Estimates from a network trained on simulations for real and hypothetical materials (not first-principles results):

We ran ML-DFT-HSE06 on AgSr₃PO₆ [R3̄c, No. 167] and found that its electronic polarisability is 16.0 Å³ per formula unit. When Sn₈BeMg₇P₁₆ [P1̄, No. 2] is calculated with ML-DFT-r2SCAN, the electronic polarisability is 79 Å³ per formula unit.